Output of a DFT surrogate for materials that may not exist.

Calculations on Ti0.3Si0.7O2 on GaAs with ML-r2SCAN with hybrid band edges (remark: a learned potential made the glass; this method failed a lab check) yield an electron barrier of 1.9 eV.